At room temperature, Sr0.4La1.6NiRuO6 has an ML-estimated band gap of 1.08 eV.
At room temperature, Cr$_{1.02}$S$_{1.85}$Se$_{0.15}$ has an ML-estimated band gap of 1.34 eV.